Properties predicted by machine learning for possibly hypothetical materials.

Be3MgCsF9 [P-6c2] by ML-DFT-r2SCAN -> high-frequency dielectric constant 1.87
ZnSiP14 [Pnma], substitutional O on the P site (O_P) by ML-r2SCAN with HSE06 band edges (remark: further charges may be stable) -> (+/0) thermodynamic transition level above the valence band edge 1.13 eV
MgGeO3(110) contacted by Cu(100) by ML-r2SCAN+rVV10 with HSE06 band edges (remark: this method failed a lab check) -> n-type Schottky barrier height 0.59 eV
SrZr2Mo4O17 [P-3m1], Mo and Zr on each other's sites, charge: 0 by ML-DFT-r2SCAN -> defect formation energy E_form of a closely spaced antisite pair 3.30 eV